Machine-learning estimates, not calculations

We ran ML-predicted r2SCAN+rVV10 on RbCl(100) (Fm-3m) with a TiSi2(010) (Cmcm) overlayer (remark: this method failed a lab check: work of separation) and found that its ideal work of separation (W_sep) is 0.3 J m-2.

We ran ML-predicted r2SCAN+rVV10 on NbTe4(100) (P4/mcc) with a Zn(0001) (P63/mmc) overlayer and found that its ideal work of separation (W_sep) is 0.5 J m-2.

We ran ML-predicted r2SCAN+rVV10 on I4/mcm CoSn2(110) on P63/mmc Mg(10-10) and found that its ideal work of separation (W_sep) is 1.6 J m-2.

We ran ML-predicted r2SCAN+rVV10 on PrHg(111) (Pm-3m) with a La(110) (Fm-3m) overlayer and found that its ideal work of separation (W_sep) is 1.9 J m-2.

When TaTe4(100) (P4/mcc) with a Ti5Si4(101) (P41212) overlayer is calculated with ML-predicted r2SCAN+rVV10, the ideal work of separation (W_sep) is 1.6 J m-2.

We ran ML-predicted r2SCAN+rVV10 on GdInO3(10-10) (P63cm) with a TiW(100) (Fd-3m) [bcc (100)] overlayer (remark: this method failed a lab check: work of separation) and found that its ideal work of separation (W_sep) is 2.9 J m-2.

When CrB(111) (Cmcm) with a TiAl(001) (P4/mmm) overlayer is calculated with ML-predicted r2SCAN+rVV10, the ideal work of separation (W_sep) is 4.9 J m-2.

When the Au(001)–monoclinic tungsten trioxide-structured WO3(−101) interface is calculated with ML-predicted r2SCAN+rVV10 (remark: this method failed a lab check: a work of adhesion's change between two substrates), the separation work is 0.5 J m-2.

We ran ML-predicted r2SCAN+rVV10 on BP(111)B (F-43m) with an InGaN2(010) (Pmc21) [wurtzite (10-10)] overlayer and found that its ideal work of separation (W_sep) is 2.9 J m-2.

We ran ML-predicted r2SCAN+rVV10 on WB2(0001) (P63/mmc) with a Hf3Al3C5(0001) (P63/mmc) overlayer and found that its ideal work of separation (W_sep) is 3.6 J m-2.

When LiNbO2(0001) (P63/mmc) with a Ta2B(101) (I4/mcm) overlayer is calculated with ML-predicted r2SCAN+rVV10 (remark: this method failed a lab check: work of separation), the ideal work of separation (W_sep) is 1.2 J m-2.

When the Cd(0001)–orthorhombic perovskite-structured YAlO3(010) interface is calculated with ML-predicted r2SCAN+rVV10 (remark: this method failed a lab check: a work of adhesion's change between two substrates), the separation work is 1.2 J m-2.